# Properties predicted by machine learning for possibly hypothetical materials (not first-principles results)

Ga3Sc3ZnO10 (P2/m), V_O^0, O-rich limit
functional: ML-r²SCAN
E_f: 4.4 eV

FeCoBa3O6 (P321)
functional: ML-r2SCAN+U
m_h*: 8 m_e

LaScO3/LaGa0.5Sc0.5O3 on NaNbO3(001)
functional: an ML model of a dielectric-dependent hybrid + spin-orbit coupling
remark: this method failed a lab check
CBM of the second layer relative to the first layer: 0.4 eV

Sr2SnAs2 (Cmcm)
functional: ML-r2SCAN+rVV10
m_h*: 0.5 m_e